Estimates for ideal, clean interfaces

LaZn (110) on Cs<sub>2</sub>TeBr<sub>6</sub> (100) by estimated r2SCAN+rVV10 (remark: this method failed a lab check: work of separation) → work of interfacial separation 0.39 J/m^2